Estimates only: a machine-learned model predicted what each named method would give, and no value below is a calculation or measurement. Some random noise has been added.

Method: ML-predicted HSE06; property: binding energy of the complex (positive means attraction) for neutral pair from neutral constituents; structure: Ga on In's site next to interstitial Fe in bixbyite In2O3 (Ia-3); value: about 0.8 eV.
What does ML-predicted HSE06 give for the E_bind (neutral defects, energy released on pairing) of a pair made of an arsenic dopant on a phosphorus site and a tungsten dopant on a gallium site in zinc blende gallium monophosphide? 0.0 eV.
For a complex of an In-on-Ga substitution and interstitial B in monoclinic Ga2O3, the complex binding energy (neutral defects, > 0 is attractive) expected from ML-predicted HSE06 is about 0.50 eV.
The ML-predicted HSE06 data give the pairing energy (positive means attraction) for neutral defects for interstitial Pt next to interstitial Ta in hexagonal La2O3 (P-3m1) as about 1.7 eV.
In the ML-predicted HSE06 description of the H_O–Mo_i center in cubic Y2O3 (Ia-3), the binding energy of the complex (energy cost of separating the pair) for neutral pair from neutral constituents is 2.5 eV.
For Sn on Ga's site next to Ti on Ga's site in zinc-blende GaP (F-43m), the ML-predicted HSE06 complex binding energy (positive if bound) for neutral pair from neutral constituents is 0.5 eV.
